CAsO$_2$NF$_2$ in I$\bar{4}$, no. 82
functional: ML-r2SCAN + SOC
band gap E$_g$ including spin-orbit coupling (r2SCAN): 5.50 eV

C$_6$H$_9$BrN$_4$O$_5$ in P$\bar{1}$, no. 2
functional: ML-r2SCAN + SOC
band gap E$_g$ including spin-orbit coupling (r2SCAN): 3.17 eV

Na$_{11}$Li$_6$Br$_5$Cl$_{12}$ in P$\bar{1}$, no. 2
functional: ML-r2SCAN + SOC
band gap E$_g$ including spin-orbit coupling (r2SCAN): 5.44 eV

YCd$_2$SbO$_6$ in R3, no. 146
functional: ML-r2SCAN + SOC
band gap E$_g$ including spin-orbit coupling (r2SCAN): 2.43 eV

HfHTeF in R3m, no. 160
functional: ML-r2SCAN + SOC
band gap E$_g$ including spin-orbit coupling (r2SCAN): 1.59 eV

Li3MoO3F3 in R3
functional: ML-r2SCAN + SOC
band gap E$_g$ including spin-orbit coupling (r2SCAN): 4.17 eV

SrBaPdO3 in C2/m
functional: ML-r2SCAN + SOC
band gap E$_g$ including spin-orbit coupling (r2SCAN): 0.54 eV

RbYP$_4$O$_{12}$ in P2$_1$/c, no. 14
functional: ML-r2SCAN + SOC
band gap E$_g$ including spin-orbit coupling (r2SCAN): 6.39 eV